Machine-learning estimates, not calculations

| Formula | Method | Remark | Ideal work of separation [J/m²] |
|---|---|---|---|
| film of MgAl₂C₂(0001) on PrOBr(001) | estimated r²SCAN+rVV10 | - | 0.3 |
| film of SiC(110) [F4̄3m] on RbI(110) | estimated r²SCAN+rVV10 | - | 0.57 |
| Pm-3m LaPd3(110) on P-3m1 Ag2F(01-11) | estimated r²SCAN+rVV10 | - | 2.29 |
| film of LaRh₂(111) on hexagonal GaN(0001)B | estimated r²SCAN+rVV10 | this method failed a lab check: work of separation | 3.6 |
| P3121 Te(10-10) on Cmc21 K2S3(010) | estimated r²SCAN+rVV10 | - | 0.33 |
| film of Zr(101̄0) on BaBr₂(001) | estimated r²SCAN+rVV10 | this method failed a lab check: work of separation | 0.97 |
| P63/mmc Cd(0001) on P4/mmm NbRu(101) | estimated r²SCAN+rVV10 | - | 2.4 |
| film of TiSi₂(021) [Cmcm] on NiS(022̄1) | estimated r²SCAN+rVV10 | - | 1.96 |
| film of B₆O(011̄2) on La₂Sn₂O₇(100) | estimated r²SCAN+rVV10 | - | 1.91 |
| film of NdGa₂(101̄1) on B₁₃C₂(011̄2) | estimated r²SCAN+rVV10 | - | 3.08 |
| film of Cr(100) on LaSeF(101̄0) | estimated r²SCAN+rVV10 | this method failed a lab check: work of separation | 0.5 |
| P63/mmc Zn(0001) on Fd-3m ScNi2(111) | estimated r²SCAN+rVV10 | - | 3.02 |
| film of hexagonal Co(101̄0) on CaCO₃(101̄4) | estimated r²SCAN+rVV10 | this method failed a lab check: work of separation | 1.16 |
| Fm-3m AcH2(111) on P-6m2 LiPd(10-10) | estimated r²SCAN+rVV10 | - | 2.28 |
| film of Os(101̄1) on W₅Si₃(100) | estimated r²SCAN+rVV10 | - | 4 |
| film of Cd(0001) on Bi₂Ru₂O₇(110) | estimated r²SCAN+rVV10 | - | 1.14 |
| film of V₃S(101) on HfW₂(111) | estimated r²SCAN+rVV10 | - | 4.65 |
| R-3m CuCrO2(1-102) on Cmc21 Sr2Nb2O7(010) | estimated r²SCAN+rVV10 | - | 0.96 |
| film of HfS₂(0001) on Cs₂HgO₂(110) | estimated r²SCAN+rVV10 | - | 0.29 |
| film of Tc(0001) on Ir₃Si(101) | estimated r²SCAN+rVV10 | - | 5.48 |
| film of V₃Sb(110) on ZnF₂(110) | estimated r²SCAN+rVV10 | this method failed a lab check: work of separation | 2.23 |
| film of InTe(100) on BiF₃(010) | estimated r²SCAN+rVV10 | this method failed a lab check: work of separation | 0.41 |
| Ir(001) on PbWO4(101) (scheelite structure) | estimated r²SCAN+rVV10 | this method failed a lab check: a work of adhesion's change between two substrates | 0.94 |
| film of Pd₅B₂(100) on YNi₂(110) | estimated r²SCAN+rVV10 | - | 3.57 |
| film of CsBr(110) on CoCr₂O₄(110) | estimated r²SCAN+rVV10 | - | 0.54 |
| Cmcm FeAl6(001) on I4/mmm MoSi2(101) | estimated r²SCAN+rVV10 | - | 2.96 |
| film of Co₂Al₉(101) on Ta₂C(0001) | estimated r²SCAN+rVV10 | - | 4.5 |
| I4/mmm HfH2(101) on Ibam SiS2(010) | estimated r²SCAN+rVV10 | this method failed a lab check: work of separation | 0.36 |
| film of PaAs₂(001) on TiAl₃(001) | estimated r²SCAN+rVV10 | - | 2.66 |
| film of fcc Co(111) on Po(100) | estimated r²SCAN+rVV10 | - | 1.8 |
| film of BaNbO₃(111) on Co₂AlSi₂(0001) | estimated r²SCAN+rVV10 | - | 2.72 |
| film of AlP(111)A on SrZnF₄(001) | estimated r²SCAN+rVV10 | - | 1.34 |